rhombohedral NaLuS2(10-14) covered by hexagonal SrP(10-10); ML-r2SCAN+rVV10 (remark: this method failed a lab check); ideal work of separation 0.8 J m-2
Ti3PdPt2In3(10-10) surface [#189]; ML-r²SCAN; work function 4.4 eV
film of cubic HfN(100) on tetragonal Pb2ZrTiO6(100) [perovskite (110)]; ML-r2SCAN+rVV10 with HSE06 band edges (remark: this method failed a lab check); n-SBH 0.5 eV
ZnGa2TiS6 [#15]; ML-r2SCAN+U; ΔHf -1.0 eV/atom
WC on AlGaN2(10-10); ML-r²SCAN; interfacial energy γ 3.5 J m-2
Ba3SrBiO6 [#148]; ML-r²SCAN (remark: without LO-TO splitting); top zone-centre optical mode 522 1/cm
amorphous SiO2/HfO2 interface modified by an oxide layer of 50 at.% Ce and 50 at.% Mo on a cation basis; ML-r²SCAN (remark: a learned potential made the glass; this method failed a lab check; the HfO2 is largely crystalline); threshold voltage shift -0.48 V
MgInMo4AsO7 [#82]; ML-r2SCAN+rVV10; ΔHf -1.7 eV/atom
LaYNiIr [Amm2]; ML-r²SCAN; K0 86 GPa
La4Zr2Br5 [Immm]; ML-r2SCAN+rVV10; modulus of rigidity 21 GPa
YCuTe2 [#156], F at the Te position (F_Te); ML-HSE (remark: further charges may be stable); (1+/0) charge transition level above the VBM 1.1 eV
(Ga2O3)0.709(ZrO2)0.171(WO3)0.12 glass; ML-r2SCAN+rVV10 (remark: a learned potential made the glass); gravimetric density 5.4 g/cm3
Sc2Ni2Pb(010) surface [#65]; ML-RPBE; RPBE adsorption energy of CO -1.6 eV
TlLiS2(101) surface [#122]; ML-r²SCAN; γ_surf 0.4 J m-2
N65Si35 glass (ρ = 2.738 g/cm³); ML-r2SCAN+rVV10 (remark: a learned potential made the glass); ΔEf -0.9 eV/atom
solid solution of zirconium in gold at a temperature of 900 K; ML-r²SCAN; ΔG_seg (bulk → GB) -0.2 eV
LaSe2(010) surface [#14]; ML-r²SCAN; γ_surf 0.6 J m-2
(SrO)0.82(SiO2)0.14(BaO)0.04 glass; ML-r2SCAN+rVV10 (remark: a learned potential made the glass); gravimetric density 4.4 g/cm3
interface between ScPd2Ga and AlAs(001); ML-r²SCAN; interfacial energy γ 0.5 J m-2
Ga8H10MnN12 [#2]; ML-r2SCAN+rVV10 and HSE06; high-frequency dielectric constant 3.9
Ba2AgO2Br [#166]; ML-r2SCAN+rVV10; effective mass of electrons 0.9 mₑ
FrCsPaF7 [P-42m]; ML-HSE; high-frequency dielectric constant 2.2
amorphous Si33Mg30Al29Ti8 oxide; ML-r²SCAN (remark: a learned potential made the glass); formation energy E_f -3.0 eV/atom
(TiO2)0.58(HfO2)0.3(PbO)0.12 glass; ML-r2SCAN+rVV10 (remark: a learned potential made the glass); gravimetric density 6.4 g/cm3